Wherever a method is named below, the value is a machine-learned estimate of what it would give, not a calculation or measurement. Some random noise has been added.

Note on NbB(111) (CrB structure) covered first with H impurities at 1.1e15 cm⁻² and then with Tl(0001) (remark: this method has passed no lab check, and failed one on pairs that react): relaxed separation work (lower of the values for leaving the impurity on the film or on the substrate) with ML-r2SCAN+rVV10 is 0.77 J/m2.
For a system consisting of a single H interstitial at the Si(111) face beneath a layer of VN (rock salt) (remark: an idealized interface), the ML-r2SCAN dopant segregation energy (best interface site relative to the semiconductor interior, negative if the interface is preferred) is -0.7 eV.
ML-r2SCAN+rVV10 relaxed separation work for Pb(001) on Mo2C(111) (ζ-Fe2N structure) with Cl at a dose of 6.8e14 cm^-2 between them (remark: this method has passed no lab check, and failed one on pairs that react): 0.58 J/m2.
Q: What is the ML-r2SCAN relaxed separation energy per unit area for the Nb(110)/TiO2-ended cubic perovskite-type BaTiO3(001) boundary decorated with H at 1/3 monolayer coverage (remark: not checked against measurements)? A: about 2.43 J/m2.
ML-r2SCAN predicts the dopant segregation energy (best interface site relative to the semiconductor interior, negative if the interface is preferred) for a substitutional Ga atom at the interface of Si(110) with an overlayer of AuSn (relaxed from COD 1510301) (remark: an idealized interface) to be -0.5 eV.
Estimated bulk-to-interface transfer energy (dopant energy at the best interface site minus that in the semiconductor) for interstitial Pt at the buried interface of Y5Si3-covered Ge(001) (remark: an idealized interface) (ML-r2SCAN): -4.4 eV.
For the Pt_i defect at the Ge(111) face beneath a layer of Mo (bcc) (remark: an idealized interface), ML-r2SCAN gives the segregation energy (best interface site versus semiconductor bulk, negative values favour pile-up) as -2.79 eV.
The ML-HSE06 result for the pair binding energy (energy of the isolated neutral defects minus that of the neutral pair) of the 1NN complex of the Se_As substitutional defect with a single Ti interstitial in AlAs (F-43m) is 0.34 eV.
Question: For In(101) bonded to rock salt-type SrO(001) with N at a coverage of 1/4 ML in between (remark: this method failed a lab check: a work of adhesion's change between two substrates), what is the work of separation (relaxed, with the impurity staying on whichever surface gives the lower energy) in ML-r2SCAN+rVV10? Answer: 0.57 J/m2.
Note that the ML-r2SCAN dopant segregation energy (best interface site relative to the semiconductor interior, negative if the interface is preferred) for Ta2Ni on Si(111) with Ge occupying one Si site at the interface (remark: an idealized interface) is 0.1 eV.
ML-r2SCAN puts the solute segregation energy (energy with the dopant at its preferred interface site less that with it in the semiconductor) for one Co atom in an interstitial position located at the Ge(110)/Re boundary (remark: an idealized interface) at -2.32 eV.
